| formula | symmetry | system | theory | phonon thermal conductivity κph in grains of size 100 nm [W/m-K] |
|---|---|---|---|---|
| In₁₂Fe₂CoO₂₁ (indium iron cobalt oxide) | P6₃mc | calculated at 300 K | ML-r²SCAN+U | 4.1 |
| Ga2HgTe2Se2 | Pccm | at 300 K | ML-r²SCAN+rVV10 | 0.7 |